Crystal & Space group & Theory & Formation energy per atom [eV atom⁻¹] \\
\hline
Ti2OW2 & Pnma & ML-r²SCAN+rVV10 & -1.05 \\